Learned estimates of DFT results for real and hypothetical materials (not calculations)

- R-3m CuRhO2(10-14) covered by P-3m1 Ge2Sb2Te5(0001): ML-r2SCAN+rVV10 with HSE06 band edges valence band offset (Ge2Sb2Te5 relative to CuRhO2) 0.75 eV
- Mg2Pd5Ag (I4/mmm), (110) surface: ML-r²SCAN E_ad of Cl using r²SCAN -1.49 eV
- Zr2SiN4 (P-4): ML-r²SCAN formation energy -1.51 eV atom⁻¹
- Cu2Mg (P-3m1, #164), (0001) face: ML-r2SCAN+rVV10 work function Φ 3.76 eV
- Pt(001) on YF3(010) (β-YF3 structure): ML-r2SCAN+rVV10 (remark: this method failed a lab check) W_sep 0.44 J/m²
- Pt3Sn(111)–Mg-terminated MgB2(0001) interface: ML-r2SCAN+rVV10 (remark: this method failed a lab check) W_sep 3.47 J/m²
- MgCsNO4 (I-4, #82): ML-r²SCAN hole mass 11.4 mₑ
- Zr (P63/mmc), dilute Se solute: ML-r²SCAN ΔH_sol (elemental solute reference) -1.16 eV
- CuZn(110)–polar orthorhombic hafnia-structured ZrO2(210) interface: ML-r2SCAN+rVV10 with HSE06 band edges n-type Schottky barrier 1.96 eV
- monolayer BiOBr on Ir(111): ML-r2SCAN+rVV10 with HSE06 band edges (remark: this method failed a lab check) n-type Schottky barrier 0.02 eV
- NbK3O4 (C2/m, #12): ML-r²SCAN hole mass 11.7 mₑ
- Sc13Hf2 (P-1): ML-r²SCAN plasma frequency 1.54 eV
- Bi2O6S (C2/c, #15): ML-HSE06 predicted VBM–CBM gap 4.06 eV
- Cu2Mg2Sr3As4 (P-3m1, #164), Cu on the Mg site, in the growth limit that most favours this defect: ML-r2SCAN with HSE06 band edges (remark: further charges may be stable) defect formation energy with E_F halfway between the VBM and CBM -0.24 eV
- Al2GeBiTe6 (P-1, #2): ML-r²SCAN (remark: without LO-TO splitting) highest-frequency Γ mode without LO–TO splitting 354 1/cm
- I4/m CsAgO(110) on P-43m Cu3TaTe4(110): ML-r2SCAN+rVV10 with HSE06 band edges valence band offset (CsAgO relative to Cu3TaTe4) -0.86 eV
- FeZnSc12S4 (I-42m, #121), neutral Fe monovacancy, at the Fe-rich extreme: ML-r2SCAN+rVV10 formation energy 1.10 eV
- Mn2MgLa2 (P4/mbm, #127): ML-r²SCAN room-temperature resistivity 129 uOhm cm
- TiN(001)–LiAlO2(100) interface: ML-r2SCAN+rVV10 with HSE06 band edges n-type Schottky barrier 1.45 eV
- Sn5Ga5Al6Ba4 (Cmm2, #35): ML-r²SCAN formation energy -0.35 eV atom⁻¹
- W4Ti3HfC6 (P6mm, #183), (10-11) face: ML-r²SCAN work function Φ 3.93 eV
- Pd4Nb3 (R-3, #148): ML-r2SCAN, from the Fermi surface ⟨ħω_p⟩ 2.76 eV
- R-3m As(0001) on Cmc21 MoP2(021): ML-r2SCAN+rVV10 (remark: this method failed a lab check) W_sep 0.77 J/m²
- β-(Al0.75In0.25)2O3/β-AlIn0.25Ga0.75O3 interface, (010) orientation, at the in-plane lattice constant of β-Al0.5Ga1.5O3: an ML model of a dielectric-dependent hybrid + spin-orbit coupling (remark: this method failed a lab check) conduction band offset (β-AlIn0.25Ga0.75O3 relative to β-Al1.5In0.5O3) -0.17 eV